Estimates from a network trained on simulations for real and hypothetical materials (not calculations).

amorphous As33Ge16Se40Te11 by ML-HSE06 (remark: a learned potential made the glass) => predicted band gap (tail states excluded) 1.89 eV
CsAgMnCl4 [P21/m] by ML-HSE06 => predicted band gap 4.38 eV
Mg3O2Se [Cmcm, No. 63] by ML-r²SCAN+rVV10 => predicted band gap 3.08 eV
ZrRb2Cl6 [P-3m1, No. 164], (0001) face, from the bulk band edges by ML-HSE06 => valence band maximum below the vacuum level 7.69 eV
KNa2P3O6N3H3·2H2O [P-1], (010) surface by ML-r²SCAN => valence band maximum below the vacuum level 5.91 eV
In3Ga6Si3As8N5 [C2] by ML-r²SCAN => predicted band gap 0.47 eV
SrZn5S6 [C2/m, No. 12] by ML-r²SCAN+rVV10 => bulk modulus B_0 61 GPa
a-ZrO2 covered by AuOs by ML-r²SCAN (remark: a learned potential made the glass) => unrelaxed W_sep 0.65 J m-2
YGeO3 [C2/m, No. 12], O-on-Ge antisite defect by ML-r²SCAN with HSE06 band edges (remark: further charges may be stable) => (0/+1) charge transition level above the VBM 1.25 eV
Ti5V14O24 [P-3m1] by ML-r²SCAN+U => hole effective mass 10.6 m0
CrZn3O8 [P6_3mc, No. 186], at 300 K by ML-r²SCAN => k_L (no isotope scattering) 3.17 W/m-K
Y(10-10)/1L ZrS2 contact by ML-r²SCAN+rVV10 with HSE06 band edges (remark: this method failed a lab check) => electron Schottky barrier 0.51 eV
In in hcp Co at 700 K by ML-r²SCAN => free energy of solute segregation to grain boundaries -0.59 eV
Be2HgTe3 [R-3m, No. 166] by ML-HSE06 with spin-orbit coupling where it matters, averaged at 300 K, over all directions => direction-averaged hole mass from HSE06 0.39 m0
Al2CuFe2 [R-3m, No. 166], (0001) face by ML-r²SCAN => E_vac − E_F 4.33 eV
Cu2AuSc [P4/mmm, No. 123] by ML-r²SCAN => predicted band gap 0.00 eV